Machine-learning estimates, not calculations

Task: estimate the ML-estimated HSE06 result for a nearest-neighbor pair of a Li interstitial and a Sn atom occupying a W site in tungstenite (WS2) (P63/mmc).
Answer: fixed-charge binding energy for Sn_W(-2) + Li_i(+1) → Sn_W–Li_i(-1) 1.03 eV

Q: What does ML-HSE06 give for the first-neighbour pair formed by one Be atom in place of a host In atom and the Si_In substitutional defect in bixbyite In2O3?
A: The binding energy (positive if they attract) (Fermi level at the conduction band's bottom) is 0.64 eV.